Surrogate-model predictions

crystal, functional, remark, W_sep [J/m²]
cubic InP (110)/cubic Rb2Te (111) interface, ML-predicted r2SCAN+rVV10, -, 0.23
Cmme Pb2OClF(010) on P-4m2 AlInAs2(001) [zincblende (100)], ML-predicted r2SCAN+rVV10, -, 0.49
rutile IrO2 (101)/monoclinic Te2O5 (10-1) interface, ML-predicted r2SCAN+rVV10, this method failed a lab check: work of separation, 2.19
NiAl (110) in contact with ZrN (001) (rock salt structure), ML-predicted r2SCAN+rVV10, "this method has passed no lab check, and failed one on pairs that react", 2.36
tetragonal YSi2 (103)/cubic ZrN (100) interface, ML-predicted r2SCAN+rVV10, -, 1.8
tetragonal Zr2Ni (101)/β-W (110) interface, ML-predicted r2SCAN+rVV10, -, 4.61
orthorhombic Fe3Al2Si4 (010)/fcc Ag (110) interface, ML-predicted r2SCAN+rVV10, -, 2.25
orthorhombic PtGe (001)/hcp Er (0001) interface, ML-predicted r2SCAN+rVV10, -, 3.65
hexagonal YGa2 (10-11)/cubic LaRh2 (100) interface, ML-predicted r2SCAN+rVV10, -, 2.74
hexagonal Hf5Ge3 (10-11)/tetragonal Ta2Si (101) interface, ML-predicted r2SCAN+rVV10, -, 4.2
Ag (111) in contact with V2C (111) (ζ-Fe2N structure), ML-predicted r2SCAN+rVV10, "this method has passed no lab check, and failed one on pairs that react", 2.39
monoclinic MoO2 (10-1)/antiperovskite Na3OCl (110) interface, ML-predicted r2SCAN+rVV10, this method failed a lab check: work of separation, 0.67